A fitted model's guesses for possibly hypothetical materials (not calculations)

ML-r²SCAN+rVV10 predicts that Cu₂O(110)/HgCdTe₂(100) [zincblende (110)] has a shortest film–substrate distance of 2.32 Å.
ML-DFT-r2SCAN predicts that Ti9Mn4Zn3Co8 (Im-3) has a Re ε_r at 633 nm wavelength of 6.4.